{"formula": "MgTi6N8", "sg": "Fm-3m, cubic", "xc": "ML-r2SCAN, quasi-harmonic to first order", "mean linear thermal expansion at 300 K by r2SCAN [10⁻⁶/K]": 8.6}
{"formula": "MnPd14Au", "sg": "P4/mmm, tetragonal", "xc": "ML-r2SCAN, quasi-harmonic to first order", "mean linear thermal expansion at 300 K by r2SCAN [10⁻⁶/K]": 12.0}
{"formula": "CdZrP2", "sg": "I-42d, tetragonal", "xc": "ML-r2SCAN, quasi-harmonic to first order", "mean linear thermal expansion at 300 K by r2SCAN [10⁻⁶/K]": 3.5}
{"formula": "K2HgGeS4", "sg": "I-42m, tetragonal", "xc": "ML-r²SCAN", "mean linear thermal expansion at 300 K [ppm/K]": 24.0}
{"formula": "Pt2ZrO6", "sg": "P42/mnm, tetragonal", "xc": "ML-r2SCAN, quasi-harmonic to first order", "mean linear thermal expansion at 300 K by r2SCAN [10⁻⁶/K]": 2.5}
{"formula": "PbSi2O6", "sg": "P-31m, trigonal", "xc": "ML-r2SCAN, quasi-harmonic to first order", "mean linear thermal expansion at 300 K by r2SCAN [10⁻⁶/K]": 5.7}
{"formula": "HfTiC", "sg": "Pm, monoclinic", "xc": "ML-r2SCAN, quasi-harmonic to first order", "mean linear thermal expansion at 300 K by r2SCAN [10⁻⁶/K]": 5.5}
{"formula": "Ba3AlGe6", "sg": "P4/nmm", "xc": "ML-r2SCAN, quasi-harmonic to first order", "mean linear thermal expansion at 300 K by r2SCAN [10⁻⁶/K]": 17.8}
{"formula": "NaBaMn", "sg": "Cmcm", "xc": "ML-r2SCAN, quasi-harmonic to first order", "mean linear thermal expansion at 300 K by r2SCAN [10⁻⁶/K]": 29.2}
{"formula": "SrBi2", "sg": "P6/mmm, hexagonal", "xc": "ML-r²SCAN", "mean linear thermal expansion at 300 K [ppm/K]": 21.8}
{"formula": "Ga12O17", "sg": "P63mc", "xc": "ML-r²SCAN", "mean linear thermal expansion at 300 K [ppm/K]": 6.9}
{"formula": "RbNa2B6O10Br", "sg": "P-1, triclinic", "xc": "ML-r2SCAN, quasi-harmonic to first order", "mean linear thermal expansion at 300 K by r2SCAN [10⁻⁶/K]": 15.5}
{"formula": "Mn2Fe3B2", "sg": "C2/c, monoclinic", "xc": "ML-r2SCAN, quasi-harmonic to first order", "mean linear thermal expansion at 300 K by r2SCAN [10⁻⁶/K]": 10.2}
{"formula": "SrScO3", "sg": "P4/mbm, tetragonal", "xc": "ML-r²SCAN", "mean linear thermal expansion at 300 K [ppm/K]": 11.7}
{"formula": "Pr2PdO4", "sg": "I4/mmm, tetragonal", "xc": "ML-r2SCAN, quasi-harmonic to first order", "mean linear thermal expansion at 300 K by r2SCAN [10⁻⁶/K]": 8.9}
{"formula": "Ti7MoN8", "sg": "Amm2, orthorhombic", "xc": "ML-r2SCAN, quasi-harmonic to first order", "mean linear thermal expansion at 300 K by r2SCAN [10⁻⁶/K]": 6.9}
{"formula": "FeGe4P4", "sg": "P1, triclinic", "xc": "ML-r2SCAN, quasi-harmonic to first order", "mean linear thermal expansion at 300 K by r2SCAN [10⁻⁶/K]": 6.7}
{"formula": "In7BP8", "sg": "F-43m", "xc": "ML-r2SCAN+rVV10", "mean linear thermal expansion at 300 K [ppm/K]": 4.7}
{"formula": "Sr2Mn3Be6H6Rh4", "sg": "Fm-3m", "xc": "ML-r²SCAN", "mean linear thermal expansion at 300 K [ppm/K]": 12.1}
{"formula": "Ta2In5Sb3O20", "sg": "Cm, monoclinic", "xc": "ML-r2SCAN, quasi-harmonic to first order", "mean linear thermal expansion at 300 K by r2SCAN [10⁻⁶/K]": 4.3}
{"formula": "Ti2SiGe3", "sg": "P-62m", "xc": "ML-r²SCAN", "mean linear thermal expansion at 300 K [ppm/K]": 11.4}
{"formula": "ZnIn2O4", "sg": "Fd-3m, cubic", "xc": "ML-r2SCAN, quasi-harmonic to first order", "mean linear thermal expansion at 300 K by r2SCAN [10⁻⁶/K]": 6.7}
{"formula": "Ba2LaZn6", "sg": "P312, trigonal", "xc": "ML-r²SCAN", "mean linear thermal expansion at 300 K [ppm/K]": 18.2}
{"formula": "YBi2O4Cl", "sg": "P4/mmm", "xc": "ML-r²SCAN", "mean linear thermal expansion at 300 K [ppm/K]": 11.8}